Rough figures, taken from calculations and perturbed at random

approximate HSE06 predicts that one Ga atom in place of a host Si atom and a vacant Si site side by side in 4H-SiC (remark: Ga_Si–v_Si(-1) can rearrange into a lower defect; Ga_Si–v_Si can rearrange into a lower defect; v_Si can rearrange into a lower defect) has a binding energy evaluated at mid-gap of -0.56 eV. approximate HSE06 predicts that interstitial Ni beside Sb on the Si site in diamond cubic Si (space group Fd-3m) has a binding energy (positive if they attract) (Fermi level at the conduction band's bottom) of -0.2 eV. approximate HSE06 gives a complex of Si on the Hf sublattice and Lu at a site normally held by Hf at nearest-neighbour separation in monoclinic HfO2 (space group P21/c) (remark: some electrons of Lu_Hf–Si_Hf(-2) may be the host's own) a binding energy of the -2 complex of 0.2 eV. approximate HSE06 gives a nearest-neighbor pair of Zn at an Al site and C at an Al site in alpha-Al2O3 (space group R-3c) a pair binding energy at total charge +2 of 1.01 eV. approximate HSE06 gives the Ag_Zn-H_i pair in wurtzite ZnO a binding energy when E_F lies at the valence band's top of 0.58 eV. approximate HSE06 gives interstitial F in the first coordination shell of one Si atom in place of a host In atom in cubic In2O3 (remark: Si_In–F_i(0) is lower with its parts further apart; Si_In–F_i can rearrange into a lower defect; F_i can rearrange into a lower defect) a binding energy of the 0 complex of 0.7 eV. approximate HSE06 predicts that a vacancy left by a missing O atom paired with the In_Sn substitutional defect at nearest-neighbour distance in rutile SnO2 has a charge-neutral pair binding energy of 2.73 eV. approximate HSE06 gives the N_O-S_O complex in beta-Ga2O3 (space group C2/m) (remark: N_O–S_O(+5) may not be converged; the host may rearrange around N_O–S_O(+5); S_O(+4) may not be converged; the host may rearrange around S_O(+4)) a Fermi-level-dependent binding energy at the host's own trapped hole's level of -1.67 eV. approximate HSE06 predicts that Re occupying one W site in the first coordination shell of a single N atom replacing Se in 2H-WSe2 (space group P63/mmc) (remark: the donor level of Re_W is probably too deep) has a pair binding energy for a Fermi level at the conduction band's bottom of -0.08 eV. approximate HSE06 predicts that a Ta_Hf substitution beside Al substituting for Zr in Hf0.5Zr0.5O2 in hafnia's polar orthorhombic form, with Hf and Zr in alternate (001) planes (remark: some electrons of Al_Zr–Ta_Hf(-3) may be the host's own) has a binding energy (positive if they attract) (Al_Zr(-1) + Ta_Hf(-2) → Al_Zr–Ta_Hf(-3)) of -0.13 eV. approximate HSE06 predicts that the first-neighbour pair formed by Ge occupying one Al site and Ti at a site normally held by Al in wurtzite AlN (space group P63mc) has a binding energy for Ge_Al(+1) + Ti_Al(0) → Ge_Al–Ti_Al(+1) of 0.45 eV. approximate HSE06 predicts that an empty B lattice site next to Mg occupying one B site in cubic BN (remark: Mg_B–v_B can rearrange into a lower defect) has a binding energy for Mg_B(-1) + v_B(-2) → Mg_B–v_B(-3) of -0.03 eV. approximate HSE06 predicts that S at an As site next to Zn in place of one Ga atom in CuAu-I ordered InGaAs2 (space group P-4m2) (an ordered alloy) has a neutral binding energy of 1.5 eV. approximate HSE06 gives the Al_Ga-O_i complex in InGaZnO4 (space group P2/m) (an ordered alloy) a binding energy of the complex formed via Al_Ga(0) + O_i(+1) + h⁺ → Al_Ga–O_i(+2) of 0.76 eV. approximate HSE06 predicts that the C_N-Hf_Si pair in β-Si3N4 has a defect-pair binding energy for C_N(0) + Hf_Si(0) → C_N–Hf_Si(0) of -0.72 eV. approximate HSE06 gives the first-neighbour pair formed by C on the As sublattice and Mg substituting for Ga in zinc-blende GaAs (space group F-43m) a binding energy (positive if they attract) (between neutral defects) of 0.02 eV. approximate HSE06 predicts that a complex of a N_O substitution and strontium in place of one zirconium atom in monoclinic ZrO2 (remark: N_O–Sr_Zr(0) has rearranged away from the named sites; the host may rearrange around N_O–Sr_Zr(0); the host may rearrange around Sr_Zr(0)) has a binding energy (positive if they attract) (between neutral defects) of 2.61 eV. approximate HSE06 gives the As_N-Sc_Ga pair in wurtzite GaN a complex binding energy, As_N(+1) + Sc_Ga(0) → As_N–Sc_Ga(+1) of 0.1 eV. approximate HSE06 predicts that the B-on-Ge substitution paired with the V_Ge defect at nearest-neighbour distance in SiGe, ordered as zinc blende (the real alloy is random) (remark: B_Ge–v_Ge(0) can rearrange into a lower defect; v_Ge(0) can rearrange into a lower defect) has a pair binding energy for a Fermi level at the valence band's top of 0.58 eV. approximate HSE06 gives one H atom in an interstitial position directly beside one Mg atom in place of a host Ti atom in rutile TiO2 (remark: sensitive to the host's soft mode) a binding energy (positive if they attract) (between neutral defects) of 3.02 eV. approximate HSE06 predicts that a complex of one Be atom in place of a host In atom and one Se atom in place of a host P atom at nearest-neighbour separation in cubic InP (space group F-43m) has a defect-pair binding energy for Be_In(-1) + Se_P(+1) → Be_In–Se_P(0) of 0.5 eV. approximate HSE06 predicts that N occupying one O site and one O atom in place of a host N atom on neighbouring sites in sinoite (Si2N2O) has a fixed-charge binding energy (q = +1) of 0.51 eV. approximate HSE06 gives the V_Zn defect and a vacancy left by a missing Zn atom side by side in zinc-blende ZnTe (remark: the host may rearrange around v_Zn–v_Zn(0); v_Zn–v_Zn can rearrange into a lower defect) a binding energy of the neutral pair of 0.89 eV. approximate HSE06 predicts that a single La atom replacing Sr with Al at a site normally held by Ti as its nearest neighbour in tetragonal SrTiO3 (remark: sensitive to the host's soft mode; the perfect host can distort, which the reference lacks) has a binding energy (positive if they attract) (between neutral defects) of 2.8 eV.